Estimated by a model fitted to DFT

formula; system; method; migration barrier [eV]
3C-CSi; Pᵢ migration, 1+ charge state; estimated r²SCAN; 1.94